Estimates for ideal, clean interfaces

At the surrogate r²SCAN+rVV10 level, Pm-3m SrMg(100) on P63/mmc Er(0001) shows a work of separation W_sep of 1.8 J m-2.
According to surrogate r²SCAN+rVV10, a film of SmSF (001) (P4/nmm) on ZrO2 (100) (P4_2/nmc) has a work of separation W_sep of 0.7 J m-2.
At the surrogate r²SCAN+rVV10 level, In (101) on a MgAl2O4 (001) (spinel structure) substrate (remark: this method failed a lab check: a work of adhesion's change between two substrates) shows a work of separation W_sep of 0.4 J m-2.
According to surrogate r²SCAN+rVV10, C2/m TiO(001) on I4/m Zr5Te4(110) has a work of separation W_sep of 1.5 J m-2.